Neural-network predictions for materials that may not exist (not calculations).

When the interface of GaAs0.75Sb0.25 with In0.1875Al0.125Ga0.6875P grown on InP(001) is calculated with ML-HSE06 + spin-orbit coupling (remark: this method failed a lab check), the VBO (GaAs0.75Sb0.25 relative to In0.1875Al0.125Ga0.6875P) is 0.48 eV.

When a C-for-P substitution (CP) in ordered In0.5Ga0.5P (Pna2_1) is calculated with an ML model of the study of a defect (r2SCAN+rVV10, against HSE06's band edges, with one trapped carrier's self-interaction removed) (remark: further charges may be stable), the mid-gap defect formation energy in the most favourable chemical-potential limit is 1.85 eV.

When Al on Sn's site in SnSeS (P21/c) is calculated with ML-r2SCAN+rVV10 with HSE06 band edges (remark: further charges may be stable), the acceptor ionization energy (0/-1) is 0.68 eV.

We ran ML-DFT-r2SCAN on the Cs1 In1 S2 (102) surface (P2_1/c) and found that its E_surf is 0.23 J/m².

When K2 Sn2 Te3 (P2_1/c) is calculated with ML-DFT-HSE06, the estimated band gap is 1.46 eV.

When a neutral Rh vacancy (VRh) in Co6 Rh24 Tm3 Y9 Zn2 (P-62m) (Rh-rich) is calculated with ML-DFT-r2SCAN, the defect formation enthalpy ΔHf is 0.79 eV.

When Ca1 Ga1 Pt2 Zn1 (I-4m2) is calculated with ML-DFT-r2SCAN, the G is 24.0 GPa.

We ran ML-DFT-r2SCAN on the Al1 B2 Bi1 O6 (10-14) surface (R-3) and found that its IP is 6.65 eV.

We ran ML-r2SCAN+rVV10 on a-As–Sb–Se (3 at.% As, 7 at.% Sb and 90 at.% Se) (remark: a learned potential made the glass) and found that its ΔEf is 0.05 eV atom⁻¹.

When Be6 C10 Gd5 Mg4 (P2) is calculated with ML-DFT-r2SCAN, the G is 85 GPa.

When Ba at infinite dilution in body-centered cubic tantalum is calculated with ML-DFT-r2SCAN, the E_sol relative to the pure solute element is 5.01 eV.

We ran ML-DFT-r2SCAN on Ce3AlVS7 (Pbcn) and found that its effective mass of a hole (m*h) is 18.7 mₑ.